| Compound | Space group | System | Theory | Remark | E_c − ε(+/0) [eV] |
|---|---|---|---|---|---|
| NaScSe₂ | R-3m | As(Se) center | ML-HSE06 | further charges may be stable | 1.89 |
| Na₂S (sodium sulfide) | Fm-3m | Sr(Na) center | ML-HSE06 | further charges may be stable | 0.08 |
| Cu2ZnGeS4 | I-4 | Fe on Zn's site | ML-DD-RSH-CAM | further charges may be stable | 1.90 |
| FeSe₂ (iron diselenide) | Pnnm | F(Se) center | ML-r2SCAN with HSE06 band edges | further charges may be stable | 1.21 |
| La₂ZrO₅ | Pnma | Nb(Zr) center | ML-r2SCAN with HSE06 band edges | further charges may be stable | 1.19 |
| Ag₂HgSnTe₃S | Cm | Sr(Ag) center | ML-r2SCAN+rVV10 with HSE06 band edges | further charges may be stable | 0.01 |
| FrLaS₂ | R-3m | Ca(La) center | ML-r2SCAN+rVV10 with HSE06 band edges | further charges may be stable | 2.71 |
| TmMoO4F | P21/c | O on F's site | ML-r2SCAN with HSE06 band edges | further charges may be stable; 4f levels left out | 3.65 |
| CSe | R3m | Dy on C's site | ML-HSE06 | further charges may be stable; 4f levels left out | 1.42 |
| Ag2MgHfO4 | I-4 | Sm on Mg's site | ML-HSE06 | further charges may be stable; 4f levels left out | 0.09 |
| La₃CuSiSe₇ | P6₃ | Mg(Cu) center | ML-HSE06 | further charges may be stable | 0.02 |
| HfSnS₃ | Pnma | In(Sn) center | ML-HSE06 | further charges may be stable | 1.06 |
| Sr2Zn2Sb3 | C2/m | S on Sb's site | ML-HSE06 | further charges may be stable | 0.01 |
| Ca₂ZrTiSi₂O₁₀ | P-1 | Nb(Ti) center | ML-HSE06 | further charges may be stable | 1.17 |
| Cu₂MgSiTe₄ | I-42m | P(Si) center | ML-r2SCAN+rVV10 with HSE06 band edges | further charges may be stable | 0.90 |
| Ba₂BiInSe₅ | Cmc2₁ | La(In) center | ML-DD-RSH-CAM | further charges may be stable | 1.75 |
| SnNbO₃F | P-1 | W(Nb) center | ML-HSE06 | further charges may be stable | 0.80 |
| Zn₂Si₂AsP₃ | C2 | Cr(Zn) center | ML-HSE06 | further charges may be stable | 1.51 |
| Ba₂Bi₂O₇ | Imma | Cl(O) center | ML-HSE06 | further charges may be stable | 0.00 |
| Cs2CaSe2 | Ibam | Cs on Se's site | ML-DD-RSH-CAM | further charges may be stable | 0.89 |
| Ba₄MgSi₂N₆ | Fddd | Nd(Ba) center | ML-r2SCAN with HSE06 band edges | further charges may be stable; 4f levels left out | 0.08 |
| SrCa4O5 | C2/m | F on O's site | ML-r2SCAN with HSE06 band edges | further charges may be stable | 0.00 |
| ordered Hf₀.₅Ti₀.₅O₂ | P2/c | Hᵢ center | ML-HSE06 | further charges may be stable | 0.89 |
| ordered InAs₀.₇₅P₀.₂₅ | P-43m | O(P) center | ML-DD-RSH-CAM | further charges may be stable | 0.00 |